Surrogate-model predictions

1. zinc-blende CdTe, La at a site normally held by Cd paired with I on the Te sublattice at nearest-neighbour distance: estimated HSE06 binding energy for E_F pinned at the valence band's top -0.22 eV
2. monoclinic HfO2 (space group P21/c), nearest-neighbor pair of a La_Hf substitution and Cd replacing a Hf atom: ML-estimated HSE06 stabilization energy of the pair in Cd_Hf(0) + La_Hf(0) → Cd_Hf–La_Hf(0) 1.1 eV